Surrogate-model predictions

m-HfO₂, Te_O-Ta_Hf complex by ML-predicted DFT-HSE06 (remark: shallow levels aren't counted) => (1+/0) donor level above the valence band 4.38 eV
rutile GeO₂, Cr interstitial migration, 4+ charge state by estimated DFT-r2SCAN => migration barrier 1.71 eV
hexagonal GaN, Hf_Ga-Ga_N complex by surrogate DFT-HSE06 (remark: shallow levels aren't counted) => (3+/2+) triple donor level above the valence band 0.7 eV
ZrSiO4 (I41/amd), C on O's site next to Zn on Zr's site by ML-DFT-HSE06 => complex binding energy (Fermi energy at mid-gap, isolated defects minus complex) 1.95 eV
molybdenite (MoS₂) (P6₃/mmc, No. 194), O_S-Cl_S complex by estimated DFT-HSE06 => complex binding energy (Fermi energy at mid-gap, isolated defects minus complex) 0.16 eV
diamond-cubic Ge, migration of the Mo_Ge–v_Ge pair, 3+ charge state by surrogate DFT-HSE06 => migration barrier 1.72 eV
4H-SiC, migration of the Hf_C–v_C pair, 2- charge state by ML-estimated DFT-HSE06 => migration barrier 4.3 eV
alpha-Al₂O₃, Sc_Al-Fe_Al complex by estimated DFT-HSE06 => complex binding energy (Fe_Al′′ + Sc_Al× → (Fe_Al-Sc_Al)′′, isolated defects minus complex) 0.5 eV
LiTaO3 (R3c), Au migration by the interstitial mechanism, rhombohedral, charge +3 by ML-predicted DFT-r2SCAN => migration barrier 2.14 eV
HfZrO₄ (Pc, No. 7), C_Hf-B_Zr complex, chemically ordered alloy by surrogate DFT-HSE06 => complex binding energy (B_Zr′ + C_Hf′′ → (B_Zr-C_Hf)′′′, isolated defects minus complex) 0.73 eV
Si₂N₂O (Cmc2₁, No. 36), S_N-I_N complex by estimated DFT-HSE06 => complex binding energy (I_N′′ + S_N′ → (I_N-S_N)′′′, isolated defects minus complex) -0.5 eV
zincblende SiGe, Se_Si-C_Si complex, chemically ordered alloy by ML-estimated DFT-HSE06 => complex binding energy (C_Si× + Se_Si•• → (C_Si-Se_Si)••, isolated defects minus complex) 0.03 eV
fluorite-type CaF₂, migration of the As_F–v_F pair, 1- charge state by ML-estimated DFT-r2SCAN => migration barrier 2.23 eV
anatase TiO2 (I41/amd), Ti on O's site next to W on Ti's site by estimated DFT-HSE06 => complex binding energy (Ti_O•••••• + W_Ti•• → (Ti_O-W_Ti)••••••••, isolated defects minus complex) -1.01 eV
monoclinic ZrO₂ (P2₁/c, No. 14), Ti_Zr-Cu_Zr complex by surrogate DFT-HSE06 (remark: shallow levels aren't counted) => (2+/1+) double donor level above the valence band 0.32 eV
c-In₂O₃, W_In-In_O complex by estimated DFT-HSE06 (remark: shallow levels aren't counted) => (6+/2+) transition level above the valence band 0.94 eV